Surrogate-model predictions

When a film of CsCl-type NdZn(111) on C40 NbGe₂(0001) is calculated with ML-r2SCAN+rVV10, the work of separation is 2.92 J/m².
When Pm-3m NbRh3(110) on Fm-3m Ir(100) is calculated with ML-r2SCAN+rVV10, the work of separation is 5.84 J/m².
We ran ML-r2SCAN+rVV10 on P4/mmm NbIr(101) on P3121 GeO2(01-11) (remark: this method failed a lab check: work of separation) and found that its work of separation is 2.87 J/m².
We ran ML-r2SCAN+rVV10 on a film of monoclinic NbAs₂(001) on cubic CoSi₂(110) and found that its work of separation is 3.17 J/m².
When a film of hexagonal Ba₄Ta₂O₉(0001) on zircon-type TaBO₄(100) is calculated with ML-r2SCAN+rVV10, the work of separation is 0.54 J/m².
We ran ML-r2SCAN+rVV10 on a film of cubic Fe(110) on tetragonal BaTe₃(100) (remark: this method failed a lab check: work of separation) and found that its work of separation is 2 J/m².
We ran ML-r2SCAN+rVV10 on a film of hexagonal MoN(101̄1) on cubic Xe(111) (remark: this method failed a lab check: work of separation) and found that its work of separation is 0.43 J/m².
We ran ML-r2SCAN+rVV10 on Pt(111)/AlF₃(112̄0) (rhombohedral trifluoride type) (remark: this method failed a lab check: a work of adhesion's change between two substrates) and found that its work of separation is 0.32 J/m².
When a film of CsCl-type TmTl(110) on tetragonal PdHg(101) is calculated with ML-r2SCAN+rVV10, the work of separation is 2.24 J/m².
We ran ML-r2SCAN+rVV10 on Pm-3m FeNi3(110) on F-43m BAs(110) (remark: this method failed a lab check: work of separation) and found that its work of separation is 3.58 J/m².
When P63/mmc Zr2InN(0001) on Fm-3m Ag(110) is calculated with ML-r2SCAN+rVV10, the work of separation is 2.96 J/m².
When Pm-3m CoAl(100) on C2/m Pt3Si(110) is calculated with ML-r2SCAN+rVV10, the work of separation is 4.56 J/m².
We ran ML-r2SCAN+rVV10 on a film of cubic BeS(100) on cubic NaF(100) and found that its work of separation is 0.73 J/m².
When a film of orthorhombic ScGe₂(021) on cubic LaMg(110) is calculated with ML-r2SCAN+rVV10, the work of separation is 2.59 J/m².
When Fm-3m ScB12(110) on R-3m RbSmS2(10-14) is calculated with ML-r2SCAN+rVV10 (remark: this method failed a lab check: work of separation), the work of separation is 1.41 J/m².
We ran ML-r2SCAN+rVV10 on a film of cubic BaMoO₃(110) on cubic K₂PdCl₆(110) (remark: this method failed a lab check: work of separation) and found that its work of separation is 1.56 J/m².
We ran ML-r2SCAN+rVV10 on a film of orthorhombic ScGe(111) on rock-salt CdO(100) (remark: this method failed a lab check: work of separation) and found that its work of separation is 1.85 J/m².
When a film of cubic MgPd(110) on monoclinic Pt₆Si₅(001) is calculated with ML-r2SCAN+rVV10, the work of separation is 2.87 J/m².
We ran ML-r2SCAN+rVV10 on a film of cubic ScSe(100) on rhombohedral Ba₃Nb₂O₈(011̄2) (remark: this method failed a lab check: work of separation) and found that its work of separation is 1.03 J/m².
When Fm-3m Al(100) on I41/amd SrCu2O2(101) is calculated with ML-r2SCAN+rVV10 (remark: this method failed a lab check: work of separation), the work of separation is 1.37 J/m².
When Pnma Pt3Ge2(101) on P63/m Si3N4(10-10) is calculated with ML-r2SCAN+rVV10 (remark: this method failed a lab check: work of separation), the work of separation is 1.74 J/m².
We ran ML-r2SCAN+rVV10 on a film of tetragonal Cu₂HgSiTe₄(001) on cubic MgRh₂O₄(100) and found that its work of separation is 1.47 J/m².
When a film of hexagonal YB₂(112̄0) on rhombohedral LiPb(101̄1) is calculated with ML-r2SCAN+rVV10, the work of separation is 1.54 J/m².
When Ba(110)/ZnGa₂O₄(001) (spinel type) is calculated with ML-r2SCAN+rVV10 (remark: this method failed a lab check: a work of adhesion's change between two substrates), the work of separation is 1.67 J/m².